ML-r2SCAN predicts that amorphous HfO2 with a RuCr overlayer (remark: a learned potential made the glass) has an unrelaxed W_sep of 2.58 J/m2.